Crystal	Symmetry	System	Functional	Remark	Result
La2O3	Ia-3	Y(La)	ML-r2SCAN with HSE06 band edges	further charges may be stable	transition level above valence band (+1/0) 0.52 eV
Ba0.5Pb0.5Hf0.5Sn0.5O3/SrZr0.75Hf0.25O3 on BaSn0.5Ge0.5O3(001)	-	-	an ML model of a dielectric-dependent hybrid with spin–orbit coupling	this method failed a lab check	electron barrier from the first layer into the second 0.87 eV